- As4Te5Se in Cm: ML-DFT-r2SCAN static k value 126
- Cu2S3Si in No. 9: ML-r²SCANh static k value 9.0
- F6Hg3Rb2Tl in No. 156: ML-DFT-r2SCAN static k value 10.3
- La3LiO7Pt in No. 5: ML-r²SCAN+U and PBEsol+U static k value 21.2
- CrKO5P in No. 19: ML-r²SCAN+U and HSE06 static k value 5.97
- C17H19NO2S in No. 9: ML-DFT-r2SCAN static k value 3.70
- La6O12U in No. 148: ML-DFT-r2SCAN static k value 18.3
- ordered Ba0.25Sr0.75O in No. 148: ML-DFT-r2SCAN static k value 21.2
- Ba9O2F14 in P-3: ML-DFT-r2SCAN static k value 9.0
- RbCdBO3 in P-1: ML-DFT-r2SCAN static k value 6.9
- Cs2Pb(VO3)2Cl2 in I41/amd: ML-DFT-r2SCAN static k value 14.3
- lutetium dititanate in No. 12: ML-DFT-r2SCAN static k value 13.7
- O6Sc3Ti in No. 11: ML-DFT-r2SCAN static k value 19.8
- Sr5Si2N6 in C2/c: ML-DFT-r2SCAN static k value 19.6
- Ga2PtO4(OH)2 in C2/c: ML-DFT-r2SCAN static k value 9.9
- Al16BiIn8O48Ti7 in No. 176: ML-PBEsol+U static k value 17.2
- Sr3GdRhO6 in R-3c: ML-DFT-r2SCAN static k value 14.2
- Br4Cl2TcTl2 in No. 12: ML-r²SCAN and r²SCAN+rVV10 static k value 12.8
- GaK3O4 in No. 42: ML-r²SCAN+U and HSE06 static k value 7.5
- ordered Mg0.75Cd0.25Te in No. 215: ML-r²SCAN+rVV10 static k value 8.0
- MgSe6Sr2Ti in No. 2: ML-r²SCANh static k value 24.5
- GdSnTaO6 in Pna21: ML-PBE0 static k value 19.5
- CuNdO5PdSc in No. 84: ML-r²SCANh static k value 17.1
- Ca3Zn5In2O11 in F-43m: ML-DFT-r2SCAN static k value 9.5
- AgClHI in No. 194: ML-DFT-r2SCAN static k value 10.1
- CoF6Hf in No. 166: ML-r²SCAN+U and HSE06 static k value 5.40
- CaFeNbO6Sb in No. 1: ML-r²SCAN+U, with HSE06's ε∞ static k value 26.6
- CaCrLaMnO6 in No. 7: ML-r²SCAN+U and HSE06 static k value 23.5
- ordered Mg0.75Zn0.25In2S4 in No. 12: ML-r²SCAN and r²SCAN+rVV10 static k value 14.0
- CoO6RhY2 in No. 14: ML-r²SCAN+U and HSE06 static k value 15.5
- CaF8Y2 in No. 42: ML-DFT-r2SCAN static k value 8.4
- AlBiS4Sr in No. 11: ML-r²SCAN and r²SCAN+rVV10 static k value 25.9